# Values estimated by a neural network for real and hypothetical materials

ML-r2SCAN on a learned potential's paths run on ScS [Fm-3m], S diffusion via vacancies, path: the easiest finished: diffusion energy barrier = 2.22 eV
ML-r2SCAN meta-GGA run on KYS2 [R-3m] finished: isotope-pure κph at room temperature, averaged over directions (BTE, r2SCAN) = 5.4 W m-1 K-1
ML-r2SCAN meta-GGA run on LaGa15Te8Se32(110) surface [I-4] finished: γ_surf = 0.29 J m⁻²
ML-r2SCAN meta-GGA run on Rh2Pt [I4mm] finished: αV/3 at room temperature = 8.8 10⁻⁶/K
ML-r2SCAN+rVV10 run on Co (0001)/δ-MoN-type MoN (10−10) interface (remark: this method failed a lab check) finished: ideal work of separation (W_sep) = 3.02 J m⁻²
ML-r2SCAN meta-GGA run on Mo in Rh at 700 K finished: grain boundary segregation free energy = -0.16 eV
ML-r2SCAN with HSE06 band edges run on YSn3 contact on AlGaSb2 (001) (remark: this method failed a lab check) finished: ΦBn = 0.20 eV
an ML model of the study of adsorption in HSE06+D4 (starting from r2SCAN's structures) run on Nb2NiSi2 [Immm], (121) surface finished: energy of adsorption of CO from the D4-corrected HSE06 hybrid functional = -2.17 eV
ML-r2SCAN+rVV10 with HSE06 band edges run on Sb2S2Se [R-3m], S self-interstitial, at the defect's most favorable μ limit (remark: further charges may be stable) finished: defect formation energy at mid-gap = 1.14 eV
ML-r2SCAN meta-GGA run on Cu6Mg [R-3] finished: estimated band-gap energy = 0.00 eV
ML-HSE06 hybrid DFT run on Mg7CdSn8Sb4P12 [P-1] finished: estimated band-gap energy = 1.07 eV
ML-r2SCAN+rVV10 run on melt-quenched amorphous (SiO2)0.8(MgO)0.2 (remark: a learned potential made the glass) finished: density ρ = 2.38 g/cm^3